Machine-learning estimates, not calculations

ML-estimated r2SCAN run on BAs, vacancy-mediated Lu_B (V_B partner) with charge -3, zinc-blende finished: activation energy for migration = 3.84 eV
estimated HSE06 run on bulk 2H-MoS2, Zr_Mo-V_Mo complex (remark: shallow levels aren't counted) finished: location of ε(-1/-2) above the valence band edge = 0.32 eV
ML-predicted HSE06 run on bulk hexagonal BN, Zr_B-H_i complex finished: binding energy (positive if they attract) (Zr_B(+1) + H_i(+1) → Zr_B–H_i(+2)) = 0.11 eV
estimated r2SCAN run on SnO (P4/nmm), migration of interstitial Pd, tetragonal, charge +3 finished: long-range migration barrier = 0.89 eV
estimated r2SCAN run on Sc2O3 (Ia-3), Ag in interstitial configuration with charge +2, bixbyite finished: migration barrier = 1.49 eV
surrogate HSE06 run on anatase TiO2 (I41/amd), F in place of one O atom paired with a Mn interstitial finished: Fermi-level-dependent binding energy at mid-gap = -0.3 eV
surrogate HSE06 run on bulk 2H-WSe2, Be on the W sublattice and Ga on the Se sublattice on neighbouring sites (remark: shallow levels aren't counted) finished: transition level above valence band (-2/-3) = 1.22 eV
surrogate HSE06 run on MgO (Fm-3m), Mn on Mg's site next to Zr on Mg's site (remark: shallow levels aren't counted) finished: transition level above valence band (+2/+1) = 4.45 eV
ML-estimated r2SCAN run on α-Al2O3, interstitial Fe in charge state +1 finished: migration enthalpy = 2.74 eV
ML-estimated HSE06 run on bixbyite Y2O3, one Ti atom in place of a host Y atom adjacent to the N-on-O substitution finished: binding energy (positive if they attract) (N_O(+4) + Ti_Y(+1) → N_O–Ti_Y(+5)) = -0.15 eV
estimated HSE06 run on InP (F-43m), Mo_In–V_In pair [0], zinc-blende finished: rate-limiting migration barrier = 2.15 eV
surrogate HSE06 run on HfZrO4 (Pc), Al on Zr's site next to As on Hf's site, an ordered alloy finished: binding energy (positive if they attract) (Al_Zr(-1) + As_Hf(-3) → Al_Zr–As_Hf(-4)) = 0 eV
estimated HSE06 run on 4H-SiC (P63mc), vanadium (V, which isn't a vacancy) on Si's site next to interstitial Fe finished: pair binding energy for neutral defects (isolated defects minus complex) = 1.54 eV
estimated HSE06 run on polar orthorhombic HfO2 (Pca21), Ca substituting for Hf adjacent to P at a site normally held by O (remark: shallow levels aren't counted) finished: energy of the -1/-3 transition below the conduction band bottom = 2.91 eV
ML-estimated HSE06 run on alpha-quartz GeO2 (P3121), sulfur on the oxygen site paired with a Li_i interstitial finished: energy lowering upon pairing, S_O(0) + Li_i(-1) → S_O–Li_i(-1) = 0.59 eV
surrogate r2SCAN run on tetragonal zirconia, diffusion of interstitial vanadium, q = +1 finished: migration barrier = 2.16 eV
surrogate HSE06 run on rhombohedral LaAlO3, first-neighbour pair formed by Si substituting for Al and the Sc_La substitutional defect (remark: shallow levels aren't counted) finished: transition level above valence band (+2/+1) = 0.09 eV
surrogate HSE06 run on hexagonal La2O3, Si occupying one La site with a single Al atom replacing La as its nearest neighbour (remark: shallow levels aren't counted) finished: transition level above valence band (+2/+1) = 0.67 eV
surrogate HSE06 run on β-Si3N4 (P63/m), C on the Si site next to a Be interstitial finished: energy released by the reaction C_Si(-2) + Be_i(-1) → C_Si–Be_i(-3) = 3.82 eV
ML-predicted HSE06 run on α-quartz SiO2 (P3221), Y at a site normally held by Si adjacent to a vacancy on the O sublattice finished: fixed-charge binding energy (q = -1) = 0.88 eV
ML-predicted HSE06 run on bixbyite In2O3 (Ia-3), 1NN complex of a single Y atom replacing In with the Sn-on-In substitution finished: binding energy evaluated at mid-gap = 0.02 eV
ML-estimated HSE06 run on tungstenite (WS2) (P63/mmc), Al substituting for W next to O in place of one S atom finished: binding energy (positive if they attract) (between neutral defects) = 0.43 eV
ML-predicted HSE06 run on zinc-blende GaAs, Si occupying one As site paired with Ti on the Ga sublattice at nearest-neighbour distance finished: neutral-state association energy = 1.18 eV
ML-HSE06 run on diamond cubic Si (Fd-3m), N_Si-Cr_i pair finished: pair binding energy for a Fermi level at mid-gap = 1.53 eV